Learned estimates of DFT results for known or invented materials:

Compound  Space group  System  Functional  Formation energy E$_{f}$ [eV]
Mn$_{3}$Si$_{2}$GeO$_{12}$  I4$_{1}$md  neutral missing germanium atom, Ge-rich regime  ML-r²SCAN  10.17
Ga$_{3}$Si$_{6}$N$_{11}$  C2  neutral missing nitrogen atom, N-rich regime  ML-r²SCAN  4.46
ZrSi  Pnma  neutral Zr vacancy, Zr-rich  ML-r²SCAN  4.09
YAg$_{2}$Sn$_{2}$  I4/mmm  neutral missing silver atom, Ag-rich regime  ML-r²SCAN  0.31
CaRu$_{2}$C$_{2}$  I4/mmm  neutral missing carbon atom, C-rich regime  ML-r²SCAN  1.29
Ca2CoNi3Ge4  P-4m2  neutral Ca vacancy, Ca-rich  ML-r²SCAN  3.55
NaAl$_{15}$O$_{24}$  R3  neutral missing oxygen atom, O-rich regime  ML-r²SCAN  0.87
Sc$_{4}$GeSe$_{3}$  Pm$\bar{3}$m  neutral missing scandium atom, Sc-rich regime  ML-r2SCAN+rVV10  1.29